Estimates, from a fitted model

ML-estimated transverse velocity [km/sec]
Zr2AlTlSe6 (space group P-1) 1.82
NiAsIr 2.24
Fe0.95Rh0.05C0.97 4.02
Mn0.96Pd0.04 3.08
chalcopyrite InTe2Au 1.51
LuNi0.9Co0.1Sb 2.58
Mn0.99Al0.01 3.19
KSr2V3Ni2O12 3.13
InCl3 1.57
Ba0.92Ni4Sb8.9Sn3.1 2.39
Os2AlC 2.94
BaCS3 1.85
Rb3AlP2 1.77
YAs5Te6 1.94
GeMn2Se3Te (space group Pnma) 1.92
Na3HgI4 1.22